Output of a DFT surrogate for real and hypothetical materials.

According to ML-r²SCAN+rVV10, Na3Ag2PdBr9 [P-3m1] has a free-carrier plasma energy without interband screening of 1.86 eV.
At the ML-r2SCAN meta-GGA level, cubic Zn₁₃Yb [No. 226] shows a free-carrier plasma energy without interband screening of 3.53 eV.
At the ML-r2SCAN meta-GGA level, cubic Fe₆Co₇Y₄ [No. 229] shows a free-carrier plasma energy without interband screening of 3.04 eV.
According to ML-r2SCAN meta-GGA, SrMg3P3 [Cmcm] has a free-carrier plasma energy without interband screening of 2.12 eV.
According to ML-r2SCAN meta-GGA, MoRu4Al3 [P4/mmm] has a free-carrier plasma energy without interband screening of 4.24 eV.
According to ML-r2SCAN meta-GGA, Sc2ZrZn [P4/mmm] has a free-carrier plasma energy without interband screening of 3.27 eV.
At the ML-r2SCAN meta-GGA level, orthorhombic Mg₅Os₆Ti [No. 65] shows a free-carrier plasma energy without interband screening of 5.48 eV.
According to ML-r2SCAN meta-GGA, La2Ir4AlSn3 [P-4m2] has a free-carrier plasma energy without interband screening of 3.53 eV.
At the ML-r2SCAN meta-GGA level, tetragonal Zn₂RhMgCa [No. 119] shows a free-carrier plasma energy without interband screening of 5.09 eV.
According to ML-r2SCAN meta-GGA, SrAgPtSn2 [P4/nmm] has a free-carrier plasma energy without interband screening of 5.06 eV.
According to ML-r2SCAN meta-GGA, monoclinic AlGaIrRu [No. 3] has a free-carrier plasma energy without interband screening of 6.22 eV.
At the ML-r2SCAN meta-GGA level, tetragonal LaSr₂O₄ [No. 139] shows a free-carrier plasma energy without interband screening of 1.68 eV.
According to ML-r2SCAN meta-GGA, orthorhombic RuIr₉Ag₂Sc₁₂ [No. 65] has a free-carrier plasma energy without interband screening of 3.72 eV.
According to ML-r2SCAN meta-GGA, Ho2Ge3Si2 [C2/m] has a free-carrier plasma energy without interband screening of 3.74 eV.
At the ML-r2SCAN meta-GGA level, orthorhombic Ga₃Pt₂Ta [No. 63] shows a free-carrier plasma energy without interband screening of 4.09 eV.
At the ML-r2SCAN meta-GGA level, orthorhombic WRu [No. 38] shows a free-carrier plasma energy without interband screening of 5.53 eV.
At the ML-r2SCAN meta-GGA level, Co4Ni6Te5 [P4/mmm] shows a free-carrier plasma energy without interband screening of 2.95 eV.
At the ML-r2SCAN meta-GGA level, tetragonal Pd₅ScS [No. 123] shows a free-carrier plasma energy without interband screening of 2.93 eV.
According to ML-r2SCAN meta-GGA, hexagonal Ga₂Rh₃Be₃B [No. 189] has a free-carrier plasma energy without interband screening of 3.52 eV.
According to ML-r2SCAN meta-GGA, tetragonal Ni₃As [No. 82] has a free-carrier plasma energy without interband screening of 2.68 eV.
According to ML-r2SCAN meta-GGA, monoclinic Ag₉Mg₃La [No. 12] has a free-carrier plasma energy without interband screening of 4.65 eV.
At the ML-r2SCAN meta-GGA level, Y2PtAl [P4/mmm] shows a free-carrier plasma energy without interband screening of 4.28 eV.
At the ML-r2SCAN meta-GGA level, orthorhombic Al₃La₂NiZrHf₂ [No. 38] shows a free-carrier plasma energy without interband screening of 2.50 eV.
According to ML-r2SCAN meta-GGA, Ba3Au8Ga3 [C2/m] has a free-carrier plasma energy without interband screening of 3.48 eV.
At the ML-r2SCAN meta-GGA level, rhombohedral In₂PdS [No. 166] shows a free-carrier plasma energy without interband screening of 4.96 eV.
At the ML-r2SCAN meta-GGA level, orthorhombic GaFe₂Ca [No. 51] shows a free-carrier plasma energy without interband screening of 4.06 eV.
At the ML-r2SCAN meta-GGA level, monoclinic In₂ZnSc₃HfY [No. 5] shows a free-carrier plasma energy without interband screening of 1.98 eV.
At the ML-r2SCAN meta-GGA level, monoclinic Al₄La₃Ge₂ [No. 12] shows a free-carrier plasma energy without interband screening of 3.15 eV.
According to ML-r2SCAN meta-GGA, Y2CoAgAu4 [Amm2] has a free-carrier plasma energy without interband screening of 3.28 eV.
At the ML-r2SCAN meta-GGA level, Pd2CuAu [R3m] shows a free-carrier plasma energy without interband screening of 5.89 eV.
At the ML-r2SCAN meta-GGA level, tetragonal Cr₄MoW₅ [No. 123] shows a free-carrier plasma energy without interband screening of 4.90 eV.
At the ML-r2SCAN meta-GGA level, tetragonal Sn₂InAu₅Ca₂ [No. 127] shows a free-carrier plasma energy without interband screening of 4.80 eV.